These calculated values have been blurred a little, so none is exact

compound; space group; system; method; remark; result
TaN; P-6m2; Ni on the Ta site paired with a Ta vacancy, WC-type; approximate r2SCAN; -; migration energy (within the (0 0 1) plane) 2.95 eV
Ti; P63/mmc; molybdenum migration by the vacancy mechanism, hcp, on Ti's site, paired with a vacancy of Ti; approximate r2SCAN; -; migration energy (in all three dimensions) 0.46 eV
NiSi; Pnma; Ni-site Ga with an adjacent Ni vacancy, orthorhombic; approximate r2SCAN; -; long-range migration barrier (along [0 1 0]) 2.2 eV
rutile SnO2; -; Cu_i in charge state +2, unpaired electrons: 1; approximate HSE06; -; diffusion barrier (along [0 0 1]) 0.15 eV
rock-salt TaC; -; vacancy-assisted Zn on Ta sites (with V_Ta); approximate r2SCAN; The lowest form has the vacancy as far from the guest as the definition allows, so they may repel, and be kept together only by the definition; rate-limiting migration barrier (in all three dimensions) 4.6 eV
Al2O3; R-3c; Y_Al with a neighbouring V_Al carrying total charge -3, corundum; approximate HSE06; -; activation energy for migration (in all three dimensions) 2.26 eV
AlN; P63mc; -1 state of mobile interstitial Br, wurtzite; approximate HSE06; r2SCAN's barrier changed by +0.30 eV from the smaller supercell to the larger, so it may not be converged in the cell's size; hopping barrier for long-range diffusion (within the (0 0 1) plane) 0.92 eV
Ga2O3; -; Ti(i) [+4], β-phase; approximate HSE06; -; hopping barrier for long-range diffusion (along [0 0 1]) 0.92 eV
La2O3; P-3m1; interstitial B atoms with charge +3, hexagonal; approximate HSE06; The lowest form's or the saddle's largest moves, in the smaller cell and then in HSE06, add up to over 0.8 Å, so HSE06's value is less sure; hopping barrier for long-range diffusion (within the (0 0 1) plane) 1.75 eV
zinc-blende ZnS; -; mobile interstitial P carrying total charge -1; approximate HSE06; -; kinetic barrier to long-range diffusion (in all three dimensions) 0.61 eV
polar orthorhombic HfO2; -; Br in interstitial configuration [+1]; approximate HSE06; -; migration barrier (along [1 0 0]) 1.28 eV
SiO2; P3221; N on the O site paired with a O vacancy with charge -1, α-quartz; approximate HSE06; At the highest saddle the closed shell isn't the lowest electronic state; kinetic barrier to long-range diffusion (along [0 0 1]) 5.03 eV